ML-r²SCAN gives tetragonal Mg4In (space group I4/m) a modulus of rigidity of 19 GPa. ML-r²SCAN predicts that Ca15Os (space group Pm-3m) has a modulus of rigidity of 9 GPa. ML-r²SCAN predicts that orthorhombic Zr2HfN3 (space group Immm) has a modulus of rigidity of 162 GPa. ML-r²SCAN predicts that orthorhombic Rb2CaCdF6 (space group Pmc2_1) has a modulus of rigidity of 23 GPa. ML-r2SCAN+rVV10 predicts that orthorhombic ScWOs (space group Cmcm) has a modulus of rigidity of 102 GPa. ML-r²SCAN predicts that monoclinic Ca4MgLa10C10 (space group C2/m) has a modulus of rigidity of 19 GPa. ML-r²SCAN gives orthorhombic PrNiGe2 (space group Cmcm) a modulus of rigidity of 55 GPa. ML-r2SCAN+rVV10 predicts that GaInSbAs (space group R3m) has a modulus of rigidity of 29 GPa.